Estimates, from a fitted model

For each compound: ML-estimated highest Raman-active frequency [cm⁻¹]; ML-estimated formation enthalpy [eV/atom]; ML-estimated volume per atom [Å³]; ML-estimated Debye temperature [K]
CeAl2Si2 410, -0.49, 21.2, 367
Tb0.9Y0.1RhIn5 200, -0.51, 22.6, 250
caesium hexachloroosmate 360, -1.5, 29.6, 126
K0.95Ni1.86Se1.96Te0.04 260, -0.63, 20.6, 204
YbFe2Ni 270, -0.15, 15.06, 270
AgZnH3 1500, 0.09, 10.71, 274
Sc2CoSe4 280, -1.4, 22.4, 268
Rb3PO4 1000, -2.5, 18.55, 248
MnZn3BAsO8 1100, -2.0, 11.46, 419
BaYb2S4 310, -2.3, 24.6, 253
Hf0.9Bi2Se0.1 (No. 180) 150, -0.35, 26.7, 177
RbMgSb 260, -0.67, 33.7, 216
Co8.48Ni0.52Te8 260, -0.21, 18.57, 244
EuCuS3 360, -1.2, 19.82, 261
Cu3NbSe2S2 410, -0.65, 21.3, 267
Ge0.9Tl0.1 260, 0.04, 22.0, 272
Cs2ZrCoF9 600, -3.3, 17.25, 247
KSbS3 390, -0.66, 27.4, 192
rubidium tetrabromopalladate 240, -1.4, 37.0, 131
Mn4Nb2S9 400, -1.1, 19.04, 313
AgTi2Br 270, -0.50, 19.19, 243
CaPdO3 630, -1.7, 11.24, 491
Gd2MnZnO6 650, -2.9, 11.34, 413
HfPI (R-3m) 360, -1.2, 27.3, 188
La3GaO6 650, -3.4, 15.77, 381
NaVFeHO5 1700, -2.0, 11.50, 448
Sm3TaO7 820, -3.7, 13.94, 421
Al6CdS10 500, -1.3, 20.5, 363
Li3Si6H19SeS3 2100, -0.25, 14.08, 272
Zr0.8083Hf0.2021Pt0.0097Si0.9709P0.0073O4 1000, -3.5, 10.93, 672
Ag2PdF6 (No. 148) 550, -1.3, 14.16, 186
EuIn2Br8 220, -1.4, 33.6, 128